Machine-learning estimates, not calculations

film of rock-salt erbium arsenide (100) on hexagonal LaCu2 (10-10)
functional: surrogate r2SCAN+rVV10
W_sep: 1.8 J/m2

Fd-3m YIr2(110) on Fm-3m MgO(100)
functional: surrogate r2SCAN+rVV10
remark: this method failed a lab check: work of separation
W_sep: 1.2 J/m2

indium (101) bonded to zirconium silicate (100)
functional: surrogate r2SCAN+rVV10
remark: this method failed a lab check: a work of adhesion's change between two substrates
W_sep: 0.6 J/m2

film of rhombohedral BiAlO3 (11-20) on tetragonal Ga2AsP (112) [zincblende (110)]
functional: surrogate r2SCAN+rVV10
W_sep: 1.5 J/m2